Estimated by a model fitted to DFT

Calculations on P4/nmm ZrSiS(001) on P63/mmc LiNbO2(0001) with surrogate r2SCAN+rVV10 (remark: this method failed a lab check: work of separation) yield a work of separation of 0.79 J/m².
With surrogate r2SCAN+rVV10, we obtain for Pm-3m ZrRh3(110) on Pm-3n Mo3Ga(110) a work of separation of 5.61 J/m².
Calculations on the Sc<sub>3</sub>InN (110)/BaPdS<sub>2</sub> (110) interface with surrogate r2SCAN+rVV10 (remark: this method failed a lab check: work of separation) yield a work of separation of 2.34 J/m².
Calculations on the VNi<sub>3</sub> (101)/Sr<sub>2</sub>PdO<sub>3</sub> (001) interface with surrogate r2SCAN+rVV10 (remark: this method failed a lab check: work of separation) yield a work of separation of 2.83 J/m².
Calculations on the Pd<sub>2</sub>Ge (11-21)/monoclinic MoO<sub>2</sub> (010) interface with surrogate r2SCAN+rVV10 yield a work of separation of 1.05 J/m².
With surrogate r2SCAN+rVV10, we obtain for AgMg (110) bonded to WB (110) (remark: this method has passed no lab check, and failed one on pairs that react) a work of separation of 2.45 J/m².
With surrogate r2SCAN+rVV10, we obtain for P21/c MoO2(010) on P-31m Ta2N(11-2-1) a work of separation of 3.06 J/m².
Calculations on the CsAu (100)/GeS (100) interface with surrogate r2SCAN+rVV10 yield a work of separation of 0.44 J/m².
With surrogate r2SCAN+rVV10, we obtain for the CoSi<sub>2</sub> (110)/PrMg (100) interface a work of separation of 3.11 J/m².
Calculations on Os(0001) on SnO(001) (litharge structure) with surrogate r2SCAN+rVV10 (remark: this method failed a lab check: a work of adhesion's change between two substrates) yield a work of separation of 1.72 J/m².
Calculations on the YCo<sub>5</sub> (11-21)/BaPd (010) interface with surrogate r2SCAN+rVV10 yield a work of separation of 2 J/m².
Calculations on Fm-3m Tl2PtCl6(111) on Fm-3m ThO2(111) with surrogate r2SCAN+rVV10 yield a work of separation of 0.69 J/m².
Calculations on Fm-3m Rh(110) on Fm-3m Cs2TeCl6(110) with surrogate r2SCAN+rVV10 (remark: this method failed a lab check: work of separation) yield a work of separation of 0.61 J/m².
With surrogate r2SCAN+rVV10, we obtain for the BeSe (110)/Bi<sub>2</sub>Se<sub>3</sub> (0001) interface a work of separation of 0.21 J/m².
With surrogate r2SCAN+rVV10, we obtain for the V<sub>3</sub>Si (111)/Sn (100) interface a work of separation of 2.94 J/m².
With surrogate r2SCAN+rVV10, we obtain for the Bi (0001)/SrMg<sub>2</sub>As<sub>2</sub> (0001) interface (remark: this method failed a lab check: work of separation) a work of separation of 0.55 J/m².
Calculations on Ir (001) bonded to MoN-terminated MoN (11−20) with surrogate r2SCAN+rVV10 (remark: this method has passed no lab check, and failed one on pairs that react) yield a work of separation of 4.43 J/m².
Calculations on the ZrSi (001)/Pd<sub>2</sub>Ge (11-21) interface with surrogate r2SCAN+rVV10 yield a work of separation of 2.96 J/m².
With surrogate r2SCAN+rVV10, we obtain for the MgO (100)/tetragonal GeO<sub>2</sub> (100) interface a work of separation of 0.84 J/m².
Calculations on the Bi<sub>2</sub>O<sub>3</sub> (10-1)/BaO (100) interface with surrogate r2SCAN+rVV10 yield a work of separation of 0.61 J/m².
Calculations on the cubic TaN (100)/MgCu<sub>2</sub> (100) interface with surrogate r2SCAN+rVV10 yield a work of separation of 1.84 J/m².
With surrogate r2SCAN+rVV10, we obtain for the Tm (10-11)/CsICl<sub>2</sub> (10-11) interface (remark: this method failed a lab check: work of separation) a work of separation of 2.81 J/m².
Calculations on the TiSi<sub>2</sub> (111) (Fddd)/PtGe<sub>2</sub> (010) interface with surrogate r2SCAN+rVV10 yield a work of separation of 1.97 J/m².
Calculations on the LuMg (111)/RbCl (110) interface with surrogate r2SCAN+rVV10 (remark: this method failed a lab check: work of separation) yield a work of separation of 0.59 J/m².